Estimates, from a fitted model

# ML-estimated formation enthalpy [eV/atom]; ML-estimated Debye temperature θ_D [K]
AgYSe2O6 | -1.64, 276
CoNa3 | 0.19, 183
SnH4OF4 | -1.65, 243
SnCl4 | -1.07, 135
K2Fe12C3Cl2O18 | -1.58, 396
R-3m Mn7Ni | -0.08, 426
NiTa | -0.26, 287
Ga6Sr4O13 | -2.65, 381
LaCo0.75Tb0.25O2.992 | -2.88, 421
manganese diantimonide | -0.13, 246
TiNd | -0.01, 208
Mn2Na3Cs5F12 | -2.98, 254
NaLuF4 | -3.97, 344
Cr2Be4SrNa2 | 0.11, 343
europium(III) bromide | -2.03, 149
Zr0.96Hf0.04H1.96 | -0.58, 386
PrOF | -4.16, 385
Tb5O24 | -1.64, 281
ZnH2 | 0.04, 326
Pm-3m MgAl | -0.03, 411
CeSb3 | -0.75, 210
AuI3Cl6 | -0.30, 111
KRb2LuCl6 | -2.45, 178
FeClO3 | -0.60, 299